These calculated values have been blurred a little, so none is exact

| compound | symmetry | case | method | remark | result |
|---|---|---|---|---|---|
| wurtzite ZnO | - | Cu on Zn's site next to In on Zn's site | approximate HSE06 | - | thermodynamic +1/0 level above the valence band 2.19 eV |
| zinc-blende ZnSe | - | nearest-neighbor pair of a vacant selenium site and lithium replacing a zinc atom | approximate HSE06 | - | +1/-1 thermodynamic level below the CBM 0.73 eV |
| silicon | - | vacancy on the Si sublattice in the first coordination shell of one Sn atom in place of a host Si atom | approximate HSE06 | - | transition level above valence band (0/-1) 0.74 eV |
| InGaZnO4 | - | As on interstitial sites in charge state +3, ordered crystalline | approximate HSE06 | - | energy barrier for diffusion (excluding formation) (along [0 1 0]) 1.59 eV |
| zinc-blende InP | - | selenium replacing a phosphorus atom paired with tin substituting for indium | approximate HSE06 | - | binding energy with the Fermi level at the conduction band's bottom -0.33 eV |
| wurtzite GaN | - | Cd_Ga substitutional defect directly beside the Ge_Ga substitutional defect | approximate HSE06 | - | neutral binding energy 3.8 eV |
| Hf0.5Zr0.5O2 in hafnia's polar orthorhombic form, with Hf and Zr in alternate (001) planes | - | C_O-Y_Hf complex | approximate HSE06 | the host may rearrange around C_O–Y_Hf(+5); C_O–Y_Hf(+5) may not be converged; the host may rearrange around C_O(+6); C_O(+6) may not be converged | stabilization energy of the pair in C_O(+6) + Y_Hf(-1) → C_O–Y_Hf(+5) 1.01 eV |
| WS2 | P63/mmc | interstitial Fe diffusion, bulk 2H, charge +1, unpaired electrons: 3 | approximate HSE06 | - | migration barrier (within the (0 0 1) plane) 0.41 eV |
| β-Ga2O3 | - | Sn substituting for Ga paired with substitutional Zn on the Ga sublattice | approximate HSE06 | - | binding energy (attraction positive) for Sn_Ga(+1) + Zn_Ga(0) → Sn_Ga–Zn_Ga(+1) -0.15 eV |
| wurtzite AlN | - | B on the Al site paired with a Al vacancy with charge -3 | approximate HSE06 | - | migration barrier (within the (0 0 1) plane) 2.2 eV |
| β-Si3N4 | - | Mg_Si substitution next to P in place of one Si atom | approximate HSE06 | - | distance of the 0/-1 level below the conduction band 4.86 eV |
| monoclinic HfO2 | - | Si_Hf-V_Hf complex | approximate HSE06 | the host may rearrange around Si_Hf–v_Hf(0); Si_Hf–v_Hf can rearrange into a lower defect | (0/-3) level measured from the valence band maximum 1.79 eV |
| fluorite CaF2 | - | Y atom occupying a Ca site paired with a V_Ca vacancy | approximate HSE06 | - | binding energy (positive if they attract) (Y_Ca(+1) + v_Ca(-2) → Y_Ca–v_Ca(-1)) 1.17 eV |
| rhombohedral perovskite LaAlO3 | - | vacancy on the La site paired with a H atom at an interstitial site | approximate HSE06 | the host may rearrange around v_La–H_i(+1); the host may rearrange around v_La–H_i(0) | +1/0 level below the conduction band minimum 4.99 eV |
| bixbyite Y2O3 | - | germanium substituting for yttrium | approximate HSE06 | some electrons of Ge_Y(-2) may be the host's own; some electrons of Ge_Y(-3) may be the host's own | transition level for -2/-3 relative to the VBM 5.39 eV |
| HfSiO4 | I41/amd | Al on Si's site next to La on Hf's site | approximate HSE06 | Al_Si–La_Hf can rearrange into a lower defect | E(0/-1) − E_VBM 0.25 eV |